Estimates, from a fitted model

For each compound: ML-estimated lattice constant c [ångströms]; ML-estimated H_V [GPa]; ML-estimated formation enthalpy [eV/atom]; ML-estimated melting point [K]; ML-estimated modulus of compression [GPa]
ErFe10Zr2 [I4/mmm]: 6.15 7.2 -0.16 1700 140
SnPS [P4/nmm, No. 129]: 7.79 1.4 -0.35 980 35
La₂MoFeO₆ [R3, No. 146]: 13.58 7.3 -2.8 1900 140
ErNaF4 [I41/a]: 9.92 1.9 -4.0 1100 74
K₃V₂Cl₉ [P6₃/mmc, No. 194]: 12.34 1.1 -1.9 820 17
SrCdAg₂P₂ [P3̄m1, No. 164]: 8.27 2.6 -0.50 1200 64
Rb₂Te₄CdSi [I4̄2m, No. 121]: 8.55 1.1 -0.73 990 18
CeAuMgAs₁.₂Si₀.₈ [P3̄m1, No. 164]: 10.31 4.1 -0.8 1400 77
BaSi₂Mn₂ [I4/mmm, No. 139]: 11.20 5.8 -0.39 1500 60
ZnAs₂Fe₂ [P3̄m1, No. 164]: 8.32 4.1 -0.21 1200 80
Li₅Sb₃ [P6₃/mcm, No. 193]: 9.05 2.1 -0.56 1000 29
LaPd₅Ge [R3̄, No. 148]: 10.43 4.0 -0.72 1600 130
Ca0.1Ba0.02La0.5Sr0.38CoO3 [R-3c]: 13.33 10 -2.3 1700 150
NaLiZnTe₂ [P3̄m1, No. 164]: 8.98 1.3 -0.9 1000 27
Ba₃MgPtO₆ [R3̄c, No. 167]: 12.27 7.1 -2.5 1900 110
Fe1.89Cu0.297Ni0.693Pd0.12P [I-4]: 4.922 6.9 -0.38 1300 170